Predictions of a model fitted to DFT for real and hypothetical materials (not calculations).

Calculations on Sr4NbVCdCoO11 [Cmmm] with ML-r2SCAN (remark: without LO-TO splitting) yield an ω_max(Γ) of 820 cm^-1. Calculations on the rhombohedral Sb2Te3(0001)/rhombohedral BaSnF6(11-20) interface with ML-r²SCAN+rVV10 with HSE06 band edges yield a VBO (film relative to the substrate) of 6.20 eV. Calculations on Si0.5Sc0.43Al0.07O0.88N0.58 glass with ML-r2SCAN (remark: a learned potential made the glass) yield a formation energy E_f of -2.45 eV/atom. Calculations on interstitial H in Sr3In2P4 [Pnnm] (in the growth that favours it most) with ML-r²SCAN+rVV10 with HSE06 band edges (remark: further charges may be stable) yield a formation energy for EF in the middle of the band gap of 0.99 eV. With ML-r²SCAN with HSE06 band edges, we obtain for Cu2As on AlGaN2(10-10) (remark: this method failed a lab check) an n-type SBH of 2.00 eV. With ML-r²SCAN+rVV10, we obtain for amorphous Hf-Al-Si-O-N (cation ratio Hf:Al:Si = 82:9:9, N/(N+O) = 0.5) (remark: a learned potential made the glass) a ΔEf of -2.59 eV/atom. With ML-r²SCAN+rVV10, we obtain for amorphous Fe85S15 oxide (remark: a learned potential made the glass) a ΔEf of -2.06 eV/atom. Calculations on Be15RuO16 [Cm] with ML-r2SCAN yield an ion-clamped dielectric constant (r²SCAN) of 3.48. With ML-r2SCAN, we obtain for the crystalline NbZrC2/amorphous Al2O3 interface, interfacial oxygen 7 nm⁻² (remark: a learned potential made the glass; this method failed a lab check) a gate electrode EWF of 4.31 eV. Calculations on a film of spinel MgSc2S4(110) on cubic Y2O3(110) with ML-r²SCAN+rVV10 (remark: this method failed a lab check) yield a work of separation of 1.18 J/m2. With ML-r2SCAN, we obtain for the (010) surface plane of strontium bromide [Pbca] a specific surface energy of 0.28 J/m2. With ML-r²SCAN+rVV10 with HSE06 band edges, we obtain for P42/mnm MgF2(100) on P31c Ge3N4(10-10) a VBO (film relative to the substrate) of -4.41 eV. Calculations on vacancy-mediated rhodium self-diffusion in B2 RhZn (path: the easiest) with ML-r²SCAN on a learned potential's paths yield an E_mig of 2.07 eV. Calculations on CsTi7Bi3 [P-3m1] with ML-r²SCAN+rVV10 yield a shear modulus of 20.9 GPa. With ML-r2SCAN, we obtain for Na2PtRh2Se6 [I-4m2] an electron effective mass of 0.47 m₀. With an ML model of a learned potential, we obtain for Ga7As49Te15Se29 glass (at.%) a specific mass of 4.71 g cm⁻³.